Near room temperature, the ML-estimated optical refractive index of Cr₂In₆O₁₅Sm₂ is 2.2.
The ML-estimated refractive index of KNi2I5 is generally given as 2.05.
At 300 K, MnBiSe2Cl has an ML-estimated optical refractive index of 3.18.
The room-temperature ML-estimated index of refraction for orthorhombic H₂Mg₂O₅Ti (Imm2) is approximately 1.90.